* amorphous SiO2/HfO2 gate stack with 75% Pr–25% Na oxide dipole layer: ML-r2SCAN meta-GGA (remark: a learned potential made the glass; this method failed a lab check; the HfO2 is largely crystalline) threshold voltage shift -0.948 V
* Zn0.6875Mg0.3125S0.625Te0.375/InxGa1−xP (x = 0.25) heterojunction grown on InP(001): ML-HSE06+SOC (remark: this method failed a lab check) VBO (Zn0.6875Mg0.3125S0.625Te0.375 relative to In0.25Ga0.75P) -0.40 eV
* Sc3Pt4Si4 (space group Immm), (010) surface: ML-r2SCAN meta-GGA meta-GGA (r2SCAN) adsorption energy for *H -0.66 eV
* Al2MnSe2O2 (space group C2): ML-r2SCAN and HSE06 static dielectric constant ε0 7.8
* CaMg2Bi2(10-11) with a CdSnP2(110) overlayer: ML-r2SCAN+rVV10 with HSE06 band edges VBO (CdSnP2 relative to CaMg2Bi2) -1.14 eV
* NiPdGaF6 (space group C2/c): ML-r2SCAN+U estimated band-gap energy 1.37 eV
* W3PtTh16O8 (space group I4/mmm): ML-r2SCAN meta-GGA plasma frequency 3.17 eV
* body-centered tetragonal In, dilute Cu impurity: ML-r2SCAN meta-GGA impurity solution energy relative to its pure element 0.77 eV
* crystalline PbMo on amorphous ZrO2: ML-r2SCAN meta-GGA (remark: a learned potential made the glass; this method failed a lab check) effective work function (EWF) 4.06 eV
* Ra3Ti6O19 (space group P1): ML-G0W0 with spin-orbit coupling estimated band-gap energy 4.55 eV
* TiNi2O4 (space group Fd-3m), V_{Ni} migration, ion charge: 2, path: the easiest: ML-r2SCAN+U on a learned potential's paths diffusion barrier 1.05 eV
* Ni10Sc5Th5La6Sr4 (space group R3m): ML-r2SCAN meta-GGA E_form -0.20 eV per atom